# Learned estimates of DFT results for real and hypothetical materials (not calculations)

[ML-r2SCAN+rVV10] C9H10HoGe3O9 in P-1 (remark: 4f levels left out): estimated band gap volume deformation potential = 1.99 eV
[ML-r2SCAN+rVV10] Be2Si3Se8 in C2/m: estimated band gap volume deformation potential = 1.40 eV
[ML-DFT-r2SCAN] OsTe2 (osmium ditelluride) in Pnnm: estimated band gap volume deformation potential = -0.95 eV
[ML-r2SCAN+U] RaCaVF6 in R3: estimated band gap volume deformation potential = -1.56 eV